At the ML-r2SCAN+rVV10 level, monolayer GaS on ZrN(100) shows an unrelaxed separation energy per unit area of 1.45 J m-2. At the ML-DFT-r2SCAN level, amorphous GeYO<sub>x</sub> (Ge:Y = 69:31) (remark: a learned potential made the glass) shows an energy of formation of -2.56 eV/atom. At the ML-DFT-r2SCAN level, the (010) facet of CaNi<sub>3</sub>As<sub>2</sub> (#12) shows a workfunction of 4.02 eV. At the ML-DFT-r2SCAN level, a pair of Pd_Y and Y_Pd antisite defects in YPdGe<sub>3</sub> (#10) (charge: 0) shows a defect formation energy E<sub>form</sub> of a closely spaced antisite pair of 2.50 eV. According to ML-r2SCAN+rVV10 with HSE06 band edges, Ni<sub>2</sub>Si(001) (Pnma) on a CaGa<sub>4</sub>O<sub>7</sub>(110) (C2/c) substrate (remark: this method failed a lab check) has a Schottky barrier Φ<sub>n</sub> of 0.75 eV. According to ML-DFT-r2SCAN, Bi<sub>9</sub>VO<sub>16</sub> (#2) has an ε(0) of 40.2. At the ML-r2SCAN+rVV10 level, Ni(111)/LaInO<sub>3</sub>(010) (remark: this method failed a lab check) shows an interface separation energy of 2.31 J m-2. At the ML-DFT-r2SCAN level, Tm<sub>2</sub>Pd<sub>2</sub>Cd (#127) shows a formation enthalpy of -0.86 eV/atom. At the ML-r2SCAN+rVV10 level, R-3m NaInSe2(11-20) on F-43m GaN(110) (remark: this method failed a lab check) shows a work of separation per unit area of 0.91 J m-2. According to ML-DFT-HSE06, Ho<sub>2</sub>AlVO<sub>6</sub> (#4) has an ε<sub>∞</sub> of 4.15. At the ML-DFT-HSE06 level, Y on As's site in Y2Bi2As2Se3 (P-3m1) (remark: further charges may be stable) shows a charge-state transition level (0/+) referenced to the VBM of 0.42 eV. According to ML-HSE06 with spin–orbit coupling, an InP<sub>0.5</sub>As<sub>0.5</sub>/In<sub>0.25</sub>Al<sub>0.25</sub>Ga<sub>0.5</sub>As<sub>0.4375</sub>Sb<sub>0.5625</sub> heterostructure on InAs(001) (remark: this method failed a lab check) has a ΔE<sub>v</sub> (InAs<sub>0.5</sub>P<sub>0.5</sub> relative to In<sub>0.25</sub>Al<sub>0.25</sub>Ga<sub>0.5</sub>As<sub>0.4375</sub>Sb<sub>0.5625</sub>) of -0.44 eV. According to ML-r2SCAN with HSE06 band edges, a Pt<sub>2</sub>Ge contact on SiGe(001) (remark: this method failed a lab check) has a Schottky barrier Φ<sub>n</sub> of 0.83 eV. At the ML-DFT-r2SCAN level, Zn<sub>2</sub>Cu<sub>12</sub>Ni<sub>9</sub>O (#19) shows a bulk resistivity at room temperature of 11.0 micro-ohm cm. At the ML-DFT-r2SCAN level, the (211) surface of Li3PtPd4Re4In4 (Fm-3m) shows a r²SCAN ΔE<sub>ads</sub>(H) of -0.81 eV. At the ML-DFT-r2SCAN level, the (201) facet of ZrRhNi<sub>2</sub> (#59) shows a r²SCAN ΔE<sub>ads</sub>(O) of -1.34 eV. According to ML-DFT-r2SCAN, a Ca<sub>5</sub>Si<sub>3</sub> contact on InAlP<sub>2</sub>(110) has an interface energy per unit area of -0.59 J m-2. At the ML-DFT-r2SCAN level, Ag<sub>2</sub>Ta<sub>3</sub>SeS<sub>6</sub> (#38) shows a plasma frequency of 2.10 eV. According to ML-r2SCAN, averaged at 300 K, over all directions, Mg3TeS4 (I-42m) has a mean hole effective mass m<sub>h</sub>* of 1.87 m0. According to ML-DFT-r2SCAN, the (110) facet of Mg<sub>3</sub>Co (#221) has an E<sub>surf</sub> of 0.94 J m-2. At the ML-r2SCAN+rVV10 level, amorphous B-Zr-Ti-O-N (cation ratio B:Zr:Ti = 53:36:11, N/(N+O) = 0.25) (remark: a learned potential made the glass) shows a formation energy E<sub>f</sub> of -2.55 eV/atom. At the ML-r2SCAN+rVV10 level, single-layer SnSe in contact with Cu(110) shows an unrelaxed separation energy per unit area of 1.56 J m-2. At the ML-r2SCAN+rVV10 level, S20H11F2NO2 (P-1) shows an effective mass (holes) of 8.2 m0. At the ML-r2SCAN+rVV10 level, the (10-12) facet of AgCdZnTe<sub>3</sub> (#164) shows an E<sub>surf</sub> of 0.31 J m-2.